# A fitted model's guesses (not first-principles results)

ML-r2SCAN+rVV10 predicts that amorphous AlBPOx (Al:B:P = 64:28:8) (remark: a learned potential made the glass) has an E of 107 GPa. ML-r2SCAN meta-GGA predicts that a ZrAs/AlGaAs2(110) stack has a specific interface energy γi of 0.9 J/m2. ML-r2SCAN meta-GGA predicts that SnGa2MgO6 (space group R3, No. 146) has a static dielectric constant κ of 12. ML-RPBE predicts that a (1 3 1) slab of Zn5Rh (space group Cmmm, No. 65) has a RPBE adsorption energy of N of 1.1 eV. ML-r2SCAN+rVV10 gives AlBa3S4I (space group Pnma, No. 62) (at 300 K) an isotope-pure lattice thermal conductivity (LTC) of 0.8 W/(m K). ML-r2SCAN meta-GGA gives a Nb2Se3/Si(110) stack a specific interface energy γi of 1.0 J/m2. ML-r2SCAN+rVV10 predicts that BAs(110) with a La2O2Te(103) overlayer (remark: this method failed a lab check) has an ideal work of separation of 0.6 J/m2. ML-r2SCAN+rVV10 gives dipotassium tetrathiomolybdate (K2MoS4) (space group Pnma, No. 62) a heat of formation of -1.1 eV per atom. an ML model of the study of a defect (r2SCAN+rVV10, against HSE06's band edges) gives interstitial Co in Sb16Se21S3 (space group P-1, No. 2) (remark: further charges may be stable) a defect formation energy at mid-gap under the most favorable growth conditions of 1.3 eV. ML-r2SCAN+rVV10 gives ScRbSe2 (space group Pnna, No. 52) a compression modulus of 43 GPa. an ML model of the study of adsorption in HSE06+D4 (starting from r2SCAN's structures) gives a (1 1 0) slab of Al2GeSe (space group I-42d, No. 122) a ΔE_ads of O (HSE06-D4) of -0.8 eV. ML-r2SCAN meta-GGA gives SnPt6Hf (space group P4/mmm, No. 123) a modulus of rigidity of 84 GPa. ML-r2SCAN meta-GGA predicts that InPdEr (space group P-62m, No. 189) has a bulk resistivity at room temperature of 48 μΩ cm. ML-r2SCAN+rVV10 with HSE06 band edges predicts that the Si(111)/CdTe(110) interface has a valence-band edge of Si above that of CdTe of 0.7 eV. ML-r2SCAN+rVV10 with HSE06 band edges gives a NdTe(100)/cubic HfO2(110) Schottky contact (remark: this method failed a lab check; 4f levels left out) a Schottky barrier Φn of 0.8 eV. ML-HSE06 with spin–orbit coupling gives In0.5625Al0.4375Sb/InP0.125Sb0.875 on InAs(001) (remark: this method failed a lab check) a valence-band edge of In0.5625Al0.4375Sb above that of InP0.125Sb0.875 of -0.2 eV. ML-r2SCAN+U+rVV10 predicts that the (001) surface of Fe10O11 (space group C2) has a surface energy of 1.0 J/m2. ML-HSE06 hybrid DFT predicts that CsCO2N6 (space group P21/c, No. 14) has an estimated VBM–CBM gap of 4.3 eV. ML-r2SCAN meta-GGA gives GaW on amorphous ZrO2 with 2 O/nm² between them (remark: a learned potential made the glass; this method failed a lab check) an effective metal work function of 4.2 eV. ML-r2SCAN meta-GGA predicts that amorphous B44Mo42W7Ti7 (remark: a learned potential made the glass; the modulus is about 15% above a fully relaxed glass's) has an E of 270 GPa. ML-HSE06 hybrid DFT predicts that Au9AgNi2Ba (space group Pm, No. 6) has an estimated VBM–CBM gap of 0.0 eV. ML-r2SCAN meta-GGA predicts that amorphous Si–As–Se (16 at.% Si, 17 at.% As and 67 at.% Se) (remark: a learned potential made the glass) has an ε(0) of 8. ML-r2SCAN meta-GGA predicts that amorphous W–Mo–Ta (65 at.% W, 27 at.% Mo and 8 at.% Ta) (remark: a learned potential made the glass; the modulus is about 15% above a fully relaxed glass's) has an E of 208 GPa. ML-r2SCAN+D3 predicts that amorphous Ga–Si–Sb–Se (7 at.% Ga, 7 at.% Si, 19 at.% Sb and 67 at.% Se) (remark: a learned potential made the glass) has an energy of formation of -0.3 eV per atom. ML-r2SCAN meta-GGA predicts that Mg and Ca on each other's sites in CaMgPd (space group Pnma) (charge: 0) has a formation energy of a close antisite pair of 0.9 eV. an ML model of the study of adsorption in HSE06 (starting from r2SCAN+rVV10's structures) predicts that a (3 0 -1) slab of Pu2PaRb2S6 (space group C2/m, No. 12) has an E_ads of CO (HSE06) of -0.5 eV. ML-r2SCAN+rVV10 with HSE06 band edges predicts that monolayer Bi2Se3 on Al(110) (remark: this method failed a lab check) has a Schottky barrier Φn of -0.8 eV. ML-r2SCAN meta-GGA predicts that LaAlB2O6 (space group R-3, No. 148) (remark: without LO-TO splitting) has a highest phonon wavenumber at q = 0 (without LO–TO splitting) of 1274 cm-1. ML-r2SCAN+rVV10 predicts that CaSn4Te5 (space group Immm) (at 300 K) has an isotope-pure lattice thermal conductivity (LTC) of 1.3 W/(m K). ML-r2SCAN+rVV10 predicts that Y5AsP3 (space group Cm, No. 8) has a modulus of rigidity of 52 GPa. ML-HSE06 hybrid DFT gives VLa2LiO6 (space group R-3, No. 148) an estimated VBM–CBM gap of 3.5 eV. ML-r2SCAN meta-GGA predicts that the (010) surface of Ba4Zr3O10 (space group Fmm2) (from the bulk band edges) has an IP of 4.0 eV.